Approximate values from a learned model for known or invented materials (not calculations):

Calculations on monoclinic Al1 Bi1 Mn1 Sc2 (P2_1) with ML-r²SCAN+rVV10 yield a predicted bandgap of 0.0 eV.
With ML-r²SCAN+rVV10, we obtain for Ga2S3 (P-3m1) a compression modulus of 39 GPa.
Calculations on paired C-on-Gd and Gd-on-C antisites in tetragonal B2 C2 Gd1 (P4/mbm) (charge: 0) with ML-DFT (r2SCAN) yield an energy cost of swapping two nearby atoms of 11.1 eV.
Calculations on the Ge–Ge0.34375Si0.65625 heterointerface, coherently strained to (110)-oriented GaAs with ML-HSE06 + SOC (remark: this method failed a lab check) yield an Ev(first layer) - Ev(second layer) of 0.4 eV.
Calculations on Gd on Li's site in Li2S2O7 (Pnma) with ML-r²SCAN with HSE06 band edges (remark: further charges may be stable; 4f levels left out) yield a (0/−1) charge transition level above the VBM of 6.3 eV.
Calculations on an a-Zn0.7Si0.3O1.3/Si gate stack with ML-r²SCAN with hybrid band edges (remark: a learned potential made the glass; this method failed a lab check) yield a conduction-edge offset (barrier for electrons) of 0.1 eV.
With an ML model of a dielectric-dependent hybrid + SOC, we obtain for the PbSnO3–BaGeO3 heterointerface, coherently strained to (001)-oriented La0.5Y0.5ScO3 (remark: this method failed a lab check) an Ev(first layer) - Ev(second layer) of 0.4 eV.
Calculations on HgGa4P4S (C2/m) with ML-DFT (r2SCAN) yield an ε(0) of 13.
With ML-r²SCAN+rVV10, we obtain for 1L-HfSe2/HfTe2 an unrelaxed separation energy per unit area of 0.2 J/m2.
With ML-hybrid DFT (HSE06), we obtain for triclinic C10H12Br2CuN4O2 (P-1) a predicted bandgap of 3.0 eV.
With ML-r²SCAN+rVV10, we obtain for tetragonal Bi1 Ga2 Sr5 (I4/mcm) a compression modulus of 28 GPa.
With ML-r²SCAN+rVV10 with HSE06 band edges, we obtain for CuAu(101) on BaWO4(101) (scheelite structure) a ΦBn of 3.1 eV.